tetragonal Co2B(101) on cubic Ge(110), lattice match 3 was studied in ML-r²SCAN+rVV10 (remark: this method failed a lab check), where its work of separation equals 3.0 J/m².